Surrogate-model predictions for real and hypothetical materials (not calculations).

According to ML-DFT (r2SCAN), an amorphous SiO2/HfO2 stack with a layer of tin oxide at a cation areal density of 3.6×10¹⁴ cm⁻² (remark: a learned potential made the glass; this method failed a lab check; the HfO2 is largely crystalline) has a shift in threshold voltage of -0.016 V. According to ML-DFT (r2SCAN), the a-SiO2/a-HfO2 interface with Yb–Sn oxide interlayer (cation ratio 50:50) (remark: a learned potential made the glass; this method failed a lab check; the HfO2 is largely crystalline) has a shift in threshold voltage of -0.118 V. According to ML-DFT (r2SCAN), the a-SiO2/a-HfO2 interface with Ti–Gd oxide interlayer (cation ratio 75:25) (remark: a learned potential made the glass; this method failed a lab check; the HfO2 is largely crystalline) has a shift in threshold voltage of -0.142 V. According to ML-DFT (r2SCAN), the a-SiO2/a-HfO2 interface with Na–U oxide interlayer (cation ratio 75:25) (remark: a learned potential made the glass; this method failed a lab check; the HfO2 is largely crystalline) has a shift in threshold voltage of -1.168 V. At the ML-DFT (r2SCAN) level, amorphous SiO2/HfO2 with an oxide layer of 75% Pm and 25% Ga (remark: a learned potential made the glass; this method failed a lab check; the HfO2 is largely crystalline) shows a shift in threshold voltage of -0.436 V. According to ML-DFT (r2SCAN), an amorphous SiO2/HfO2 stack with a layer of polonium oxide at a cation areal density of 3.6×10¹⁴ cm⁻² (remark: a learned potential made the glass; this method failed a lab check; the HfO2 is largely crystalline) has a shift in threshold voltage of -0.844 V. According to ML-DFT (r2SCAN), the a-SiO2/a-HfO2 interface with Sc–Th oxide interlayer (cation ratio 75:25) (remark: a learned potential made the glass; this method failed a lab check; the HfO2 is largely crystalline) has a shift in threshold voltage of -0.186 V. At the ML-DFT (r2SCAN) level, the a-SiO2/a-HfO2 interface with Tm–Pr oxide interlayer (cation ratio 75:25) (remark: a learned potential made the glass; this method failed a lab check; the HfO2 is largely crystalline) shows a shift in threshold voltage of -0.349 V. At the ML-DFT (r2SCAN) level, the a-SiO2/a-HfO2 interface with Mo–Po oxide interlayer (cation ratio 75:25) (remark: a learned potential made the glass; this method failed a lab check; the HfO2 is largely crystalline) shows a shift in threshold voltage of -0.629 V. According to ML-DFT (r2SCAN), amorphous SiO2/HfO2 with an oxide layer of 75% Pm and 25% Cs (remark: a learned potential made the glass; this method failed a lab check; the HfO2 is largely crystalline) has a shift in threshold voltage of -0.868 V. At the ML-DFT (r2SCAN) level, amorphous SiO2/HfO2 with an oxide layer of 75% Ge and 25% Sn (remark: a learned potential made the glass; this method failed a lab check; the HfO2 is largely crystalline) shows a shift in threshold voltage of -0.081 V. At the ML-DFT (r2SCAN) level, the a-SiO2/a-HfO2 interface with Mg–Y oxide interlayer (cation ratio 75:25) (remark: a learned potential made the glass; this method failed a lab check; the HfO2 is largely crystalline) shows a shift in threshold voltage of -0.366 V. According to ML-DFT (r2SCAN), the a-SiO2/a-HfO2 interface with Lu–Sn oxide interlayer (cation ratio 50:50) (remark: a learned potential made the glass; this method failed a lab check; the HfO2 is largely crystalline) has a shift in threshold voltage of -0.131 V. At the ML-DFT (r2SCAN) level, amorphous SiO2/HfO2 with an oxide layer of 75% Ag and 25% Pr (remark: a learned potential made the glass; this method failed a lab check; the HfO2 is largely crystalline) shows a shift in threshold voltage of -0.892 V. At the ML-DFT (r2SCAN) level, an amorphous SiO2/HfO2 gate stack with 3.6×10¹⁴ cations/cm² in its 50% Gd–50% Y oxide dipole layer (remark: a learned potential made the glass; this method failed a lab check; the HfO2 is largely crystalline) shows a shift in threshold voltage of -0.425 V. According to ML-DFT (r2SCAN), the a-SiO2/a-HfO2 interface with Ta–Al oxide interlayer (cation ratio 75:25) (remark: a learned potential made the glass; this method failed a lab check; the HfO2 is largely crystalline) has a shift in threshold voltage of -0.032 V. At the ML-DFT (r2SCAN) level, the a-SiO2/a-HfO2 interface with Ta–Sn oxide interlayer (cation ratio 75:25) (remark: a learned potential made the glass; this method failed a lab check; the HfO2 is largely crystalline) shows a shift in threshold voltage of -0.218 V. At the ML-DFT (r2SCAN) level, the a-SiO2/a-HfO2 interface with Ca–Ba oxide interlayer (cation ratio 75:25) (remark: a learned potential made the glass; this method failed a lab check; the HfO2 is largely crystalline) shows a shift in threshold voltage of -1.045 V. At the ML-DFT (r2SCAN) level, the a-SiO2/a-HfO2 interface with Li–La oxide interlayer (cation ratio 75:25) (remark: a learned potential made the glass; this method failed a lab check; the HfO2 is largely crystalline) shows a shift in threshold voltage of -0.836 V. According to ML-DFT (r2SCAN), the a-SiO2/a-HfO2 interface with Ta–Y oxide interlayer (cation ratio 50:50) (remark: a learned potential made the glass; this method failed a lab check; the HfO2 is largely crystalline) has a shift in threshold voltage of -0.194 V. At the ML-DFT (r2SCAN) level, amorphous SiO2/HfO2 with an oxide layer of 50% Ce and 50% Sn (remark: a learned potential made the glass; this method failed a lab check; the HfO2 is largely crystalline) shows a shift in threshold voltage of -0.310 V. At the ML-DFT (r2SCAN) level, the a-SiO2/a-HfO2 interface with Cs–Ta oxide interlayer (cation ratio 75:25) (remark: a learned potential made the glass; this method failed a lab check; the HfO2 is largely crystalline) shows a shift in threshold voltage of -1.679 V. According to ML-DFT (r2SCAN), amorphous SiO2/HfO2 with an oxide layer of 50% B and 50% P, at 3.6×10¹⁴ cations/cm² (remark: a learned potential made the glass; this method failed a lab check; the HfO2 is largely crystalline) has a shift in threshold voltage of -0.355 V. At the ML-DFT (r2SCAN) level, the a-SiO2/a-HfO2 interface with U–Ca oxide interlayer (cation ratio 75:25) (remark: a learned potential made the glass; this method failed a lab check; the HfO2 is largely crystalline) shows a shift in threshold voltage of -0.289 V. At the ML-DFT (r2SCAN) level, an amorphous SiO2/HfO2 gate stack with 3.6×10¹⁴ cations/cm² in its 50% Be–50% Cs oxide dipole layer (remark: a learned potential made the glass; this method failed a lab check; the HfO2 is largely crystalline) shows a shift in threshold voltage of -1.285 V. According to ML-DFT (r2SCAN), the a-SiO2/a-HfO2 interface with U–Pm oxide interlayer (cation ratio 75:25) (remark: a learned potential made the glass; this method failed a lab check; the HfO2 is largely crystalline) has a shift in threshold voltage of -0.233 V. According to ML-DFT (r2SCAN), the a-SiO2/a-HfO2 interface with Ho–Tb oxide interlayer (cation ratio 75:25) (remark: a learned potential made the glass; this method failed a lab check; the HfO2 is largely crystalline) has a shift in threshold voltage of -0.359 V. According to ML-DFT (r2SCAN), the a-SiO2/a-HfO2 interface with B–Sm oxide interlayer (cation ratio 50:50) (remark: a learned potential made the glass; this method failed a lab check; the HfO2 is largely crystalline) has a shift in threshold voltage of -0.336 V. According to ML-DFT (r2SCAN), the a-SiO2/a-HfO2 interface with Ac–In oxide interlayer (cation ratio 75:25) (remark: a learned potential made the glass; this method failed a lab check; the HfO2 is largely crystalline) has a shift in threshold voltage of -0.548 V. According to ML-DFT (r2SCAN), an amorphous SiO2/HfO2 gate stack with 3.6×10¹⁴ cations/cm² in its 50% Ca–50% Ce oxide dipole layer (remark: a learned potential made the glass; this method failed a lab check; the HfO2 is largely crystalline) has a shift in threshold voltage of -0.632 V. At the ML-DFT (r2SCAN) level, amorphous SiO2/HfO2 with an oxide layer of 75% Lu and 25% Po (remark: a learned potential made the glass; this method failed a lab check; the HfO2 is largely crystalline) shows a shift in threshold voltage of -0.614 V. According to ML-DFT (r2SCAN), amorphous SiO2/HfO2 with an oxide layer of Th, at 3.6×10¹⁴ cations/cm² (remark: a learned potential made the glass; this method failed a lab check; the HfO2 is largely crystalline) has a shift in threshold voltage of -0.413 V.